Approximate values from a learned model for known or invented materials (not calculations).

the (601) Ba₁₆La₈Mg₆Al₃ surface (C2/m, monoclinic) was studied in ML-r²SCAN, where its γ_surf equals 0.48 J/m^2. Within ML-r²SCAN, the (101̄1) Rh₃B surface (P6₃22, hexagonal) is found to have a γ_surf of 2.14 J/m^2. The (121) surface of Be2HfSiAs4 (I-4) was studied in ML-r²SCAN+rVV10, where its γ_surf equals 0.93 J/m^2. The (10-12) surface of Ba4PtCuZn2 (P-6m2) was studied in ML-r²SCAN+rVV10, where its γ_surf equals 0.46 J/m^2.